Estimates, from a fitted model

# ML-estimated heat of formation [eV/atom]; ML-estimated atomic volume [Å³]; ML-estimated volume modulus [GPa]
CaCeSe3: -2.04 27 52
K2RuO3: -1.53 16.5 50
SiSn<sub>9</sub>B<sub>3</sub>F<sub>31</sub>: -2.63 16.3 16.5
Ce<sub>3</sub>OsO<sub>7</sub> (cerium osmium oxide): -3.06 14.0 140
TiC<sub>0.9</sub>O<sub>0.1</sub>: -1.13 10.4 242
EuP5O14: -2.60 13.1 51
HfTe<sub>2</sub>H<sub>3</sub>Cl<sub>15</sub>: -0.91 26 9.3
Cs<sub>5</sub>NiPt<sub>2</sub>I<sub>3</sub>Cl<sub>12</sub>: -1.34 31 13.6
Mg<sub>54</sub>Ag<sub>16.5</sub>Au<sub>0.5</sub> intermetallic: -0.12 21 47.1
LaAl<sub>0.81</sub>Ni<sub>4.19</sub> intermetallic: -0.43 14.9 126
MnAuF<sub>5</sub> (manganese gold fluoride) (space group P-1, No. 2): -1.90 14.4 23.7
Al<sub>6</sub>O<sub>2</sub>F<sub>4</sub>: -2.58 12.0 90
Ba<sub>2</sub>HfTl<sub>8</sub>Pt<sub>3</sub> intermetallic: -0.42 25 64
O<sub>6</sub>PPrSi: -3.25 11.8 137
OSi: -2.12 15.6 39.4
Mn<sub>2</sub>In intermetallic: 0.00 15.8 92
NaCd intermetallic: -0.09 26 20.0
NdTeCl: -2.10 27 61
GeAg: 0.09 18.5 80
CoCl<sub>3</sub> (cobalt chloride): -0.87 21 23.1
Pd3P11: -0.34 17.3 105
PrSCl: -2.56 24 66
Co<sub>2</sub>GeNi: -0.21 11.4 200
CaMg<sub>3</sub>H<sub>8</sub> (calcium magnesium hydride): -0.32 10.6 48.0